Calculated results with some random noise added

quartz (SiO2) (space group P3221), Ge on Si's site next to interstitial Cu by approximate HSE06 (remark: the host may rearrange around Ge_Si–Cu_i(-1)) => ε(+1/-1) above the valence band maximum 5.34 eV
diamond cubic Si, C on Si's site next to Te on Si's site by approximate HSE06 => binding energy (positive if they attract) (between neutral defects) 0.67 eV
zinc-blende AlAs, nearest-neighbour pair of the Si_Al substitutional defect and a vacancy left by a missing As atom by approximate HSE06 (remark: Si_Al–v_As can rearrange into a lower defect) => energy lowering upon pairing, Si_Al(+1) + v_As(+1) → Si_Al–v_As(+2) 0.05 eV
LaAlO3, +1 state of H on interstitial sites, rhombohedral by approximate r2SCAN => migration energy (in all three dimensions) 0.69 eV
tetragonal SnO, nearest-neighbour configuration of one Ga atom in place of a host Sn atom and the Y-on-Sn substitution by approximate HSE06 => ε(+2/0) above the valence band maximum 0.67 eV
monoclinic Ga2O3, Ge substituting for Ga as a nearest neighbour of the Hf-on-Ga substitution by approximate HSE06 => fixed-charge binding energy (q = +2) 0 eV
anatase TiO2 (space group I41/amd), substitutional Y on the Ti site adjacent to Y on the Ti sublattice by approximate HSE06 => thermodynamic -1/-2 level above the valence band 1.07 eV
4H-SiC (space group P63mc), empty C lattice site and P occupying one Si site on neighbouring sites by approximate HSE06 => energy of the +1/0 transition above the valence band top 2.67 eV